Predictions of a model fitted to DFT (not calculations)

According to ML-r2SCAN meta-GGA, Na$_2$Cs$_2$Si$_3$H$_{12}$(010) surface in P2$_1$/c, no. 14 has a surface energy γ of 0.1 J/m².

At the ML-r²SCAN+rVV10 level, Ra$_7$Hg$_8$GdPSe$_8$S$_7$(11$\bar{2}$3) surface in R3m, no. 160 shows a surface energy γ of 0.5 J/m².